Learned estimates of DFT results

ML-r2SCAN meta-GGA run on triclinic ScMgLiTeO₆ in P1 (remark: without LO-TO splitting) finished: maximum zone-center phonon frequency (no LO-TO splitting) = 748 1/cm
ML-r2SCAN meta-GGA run on monoclinic CuPSe₂ in P2₁/c (remark: without LO-TO splitting) finished: maximum zone-center phonon frequency (no LO-TO splitting) = 419 1/cm
ML-r2SCAN meta-GGA run on orthorhombic PdMgF₆ in Cmcm (remark: without LO-TO splitting) finished: maximum zone-center phonon frequency (no LO-TO splitting) = 648 1/cm
ML-r²SCAN+rVV10 run on orthorhombic Ag₂GeTe₂O in Cmc2₁ (remark: without LO-TO splitting) finished: maximum zone-center phonon frequency (no LO-TO splitting) = 582 1/cm
ML-r²SCAN+U run on monoclinic Fe₂CuBa₃O₉ in C2/m (remark: without LO-TO splitting) finished: maximum zone-center phonon frequency (no LO-TO splitting) = 616 1/cm
ML-r²SCAN+rVV10 run on monoclinic ZrHgI₄ in C2/c (remark: without LO-TO splitting) finished: maximum zone-center phonon frequency (no LO-TO splitting) = 204 1/cm
ML-r2SCAN meta-GGA run on rhombohedral MgScB₂O₆ in R3̄ (remark: without LO-TO splitting) finished: maximum zone-center phonon frequency (no LO-TO splitting) = 1195 1/cm
ML-r2SCAN meta-GGA run on monoclinic CsCrO₁₁N₃ in C2 (remark: without LO-TO splitting) finished: maximum zone-center phonon frequency (no LO-TO splitting) = 1638 1/cm
ML-r2SCAN meta-GGA run on triclinic Gd₂As₄O₉ in P1̄ (remark: without LO-TO splitting) finished: maximum zone-center phonon frequency (no LO-TO splitting) = 853 1/cm
ML-r2SCAN meta-GGA run on tetragonal V₇BeMg₃₂O₄₀ in P4/m (remark: without LO-TO splitting) finished: maximum zone-center phonon frequency (no LO-TO splitting) = 675 1/cm
ML-r2SCAN meta-GGA run on Sr2CaSbO6 in Cm (remark: without LO-TO splitting) finished: maximum zone-center phonon frequency (no LO-TO splitting) = 691 1/cm
ML-HSEsol run on K2HgGeTe4 in I-42m (remark: without LO-TO splitting) finished: maximum zone-center phonon frequency (no LO-TO splitting) = 230 1/cm
ML-r²SCANh run on orthorhombic sodium nitrate in Pnma (remark: without LO-TO splitting) finished: maximum zone-center phonon frequency (no LO-TO splitting) = 1503 1/cm
ML-r2SCAN meta-GGA run on cubic sodium iodide in Fm3̄m (remark: without LO-TO splitting) finished: maximum zone-center phonon frequency (no LO-TO splitting) = 127 1/cm
ML-r²SCAN+U run on monoclinic CoSr₂PoO₆ in P2₁/c (remark: without LO-TO splitting) finished: maximum zone-center phonon frequency (no LO-TO splitting) = 630 1/cm
ML-r2SCAN meta-GGA run on Ga5Al3As8 in P-4 (remark: without LO-TO splitting) finished: maximum zone-center phonon frequency (no LO-TO splitting) = 365 1/cm
ML-r²SCAN+U run on orthorhombic Pd₃NiSc₁₂Pu₂O₃₀ in Cmmm (remark: without LO-TO splitting) finished: maximum zone-center phonon frequency (no LO-TO splitting) = 728 1/cm
ML-r²SCANh run on orthorhombic CuNa₂O₂ in Immm (remark: without LO-TO splitting) finished: maximum zone-center phonon frequency (no LO-TO splitting) = 556 1/cm
ML-r2SCAN meta-GGA run on AgPt2S3 in P42/mnm (remark: without LO-TO splitting) finished: maximum zone-center phonon frequency (no LO-TO splitting) = 402 1/cm
ML-r2SCAN meta-GGA run on orthorhombic Lu₅Te₂O₁₂ in Ama2 (remark: without LO-TO splitting) finished: maximum zone-center phonon frequency (no LO-TO splitting) = 720 1/cm
ML-r²SCAN+rVV10 run on rhombohedral TlAsSe₃ in R3m (remark: without LO-TO splitting) finished: maximum zone-center phonon frequency (no LO-TO splitting) = 242 1/cm
ML-r²SCANh run on tetragonal ScAgSr₂O₄ in P4/mmm (remark: without LO-TO splitting) finished: maximum zone-center phonon frequency (no LO-TO splitting) = 671 1/cm
ML-r2SCAN meta-GGA run on monoclinic SnSr₂O₂S₂ in C2/m (remark: without LO-TO splitting) finished: maximum zone-center phonon frequency (no LO-TO splitting) = 603 1/cm
ML-r2SCAN meta-GGA run on tetragonal IrZrSrNa₂F₁₁ in I4̄ (remark: without LO-TO splitting) finished: maximum zone-center phonon frequency (no LO-TO splitting) = 572 1/cm